Rough figures, taken from calculations and perturbed at random.

For the hole barrier from the lower sheet into the upper for a bilayer with SnS2 on top of HfNBr (remark: this method failed a lab check: barrier for holes), the approximate r2SCAN+rVV10 with HSE06 band edges value is about 0.5 eV.
The approximate r²SCAN segregation energy (from the interior of GaN) for Cu as an interstitial at the interface of In0.25Ga0.75N on GaN(0001) (0.95×10¹⁴ per cm²) is -0.4 eV.
The entry for the H_i–Fe_Ga center in beta-Ga2O3 (C2/m) records the approximate HSE06 binding energy (positive if they attract) (between neutral defects) as 1.02 eV.
Within the approximate HSE06 approximation, the binding energy (positive if they attract) (between neutral defects) for the Ti_Hf–F_O center in hafnon (HfSiO4) takes the value about 3.06 eV.
For the V_Al–Y_Al center in alpha-Al2O3 (R-3c) (remark: Y_Al–v_Al can rearrange into a lower defect; v_Al can rearrange into a lower defect), approximate HSE06 gives the binding energy (positive if they attract) (Fermi level at the conduction band's bottom) as 0.59 eV.
For the TcZr/amorphous ZrO2 interface (remark: a learned potential made the glass), the unrelaxed work of separation at the approximate r²SCAN level of theory is about 3.50 J/m².
